According to ML-r2SCAN+rVV10, the (113) face of tetragonal SnAsTe2 in P4/mmm, no. 123 has a work function Φ of 4.46 eV.